Estimates, from a fitted model

# ML-estimated lattice constant a [Å]; ML-estimated compression modulus [gigapascals]; ML-estimated formation enthalpy [eV/atom]; ML-estimated melting temperature T_m [K]; ML-estimated Debye temperature [K]
Si(HgSe2)2 (I-4), 5.94 40.6 -0.38 983 171
SmRu4B (P6/mmm), 5.90 213 -0.24 1930 321
Ca3NI3 (I4_132, #214), 8.6 31.1 -1.6 1192 205
Zn0.88Ca0.12O (P6_3mc, #186), 3.91 126 -2.0 1899 397
Sb0.05Ti0.95S2 (P-3m1, #164), 3.41 44.5 -1.4 1406 322
Nb0.11Ta0.89O2 (R3m), 8.1 213 -2.9 2120 441
Tm0.9Fe6Si0.03Sn5.97 (P6/mmm, #191), 5.58 115 -0.13 1356 347
SmZnNi (P-62m), 7.1 77 -0.38 1137 250
EuDy2S4 (I-43d, #220), 9.3 77 -2.4 1946 272
KAu2As2 (I4/mmm, #139), 4.64 49.0 -0.30 988 180
Sm9Sb5N0.95O4.05 (P4/n), 7.8 75 -2.2 1980 232
Cs0.05K0.95CdCO3F (P-6m2, #187), 5.15 61 -1.9 1170 320
Pr2NiAlO6 (R-3c, #167), 5.85 176 -3.1 2001 471
Rb2AsBr6 (Fm-3m, #225), 11.0 14.8 -1.1 785 134
Zn2SiP2O9 (I4cm, #108), 9.5 69 -2.5 1281 422
Pd3Pt (R-3m, #166), 3.54 219 -0.03 1813 268
Y0.4Ca3.6Zn3 (I-43d), 8.9 34.3 -0.26 931 260
Ba2MgC2O7 (P-42_1m, #113), 6.5 67 -2.6 1381 349
HfRu2 (P6_3/mmc, #194), 4.96 242 -0.40 2365 310
SiPt5Au (P4/mmm, #123), 3.91 239 -0.27 1551 229
CrCdFeO4 (Fd-3m, #227), 8.6 172 -1.9 1805 462
Zn0.77Hg0.23S (P63mc), 3.96 71 -0.8 1553 275
Na2CoSiS4 (I-42m), 6.9 41.0 -1.1 1178 292
Sm4FeGa9.09Ge2.91 (Im-3m, #229), 9.1 84 -0.58 1185 294